Approximate values from a learned model (not calculations)

crystal	space group	theory	result
Be$_3$Al$_5$AgSb$_2$O$_{14}$	#2	ML-r2SCAN shifted to the HSE06 gap	birefringence at long wavelengths 0.071
N$_{23}$H$_{32}$O$_6$	#1	ML-r2SCAN+rVV10	universal anisotropy index 2.19
ThGe	#62	ML-r2SCAN	reflectance (633 nm) 53.5 %
SrLa$_2$TiCo	#123	ML-r2SCAN	interband ε2 (2 eV) 19.2